Surrogate-model predictions

surrogate r²SCAN+rVV10 gives Zr₅Al₃C(101̄0)/LaYO₃(100) (remark: this method failed a lab check: work of separation) a work of separation of 1.92 J/m².